Estimated by a model fitted to DFT

| Crystal | System | Method | Remark | (−/0) CTL above the VBM [eV] |
|---|---|---|---|---|
| ferroelectric orthorhombic hafnium(IV) oxide | In_Hf-Va_Hf associate | surrogate HSE06 | shallow levels aren't counted | 1.09 |
| zinc-blende carborundum | Al_Si-Ba_Si associate | ML-predicted HSE06 | shallow levels aren't counted | 0.88 |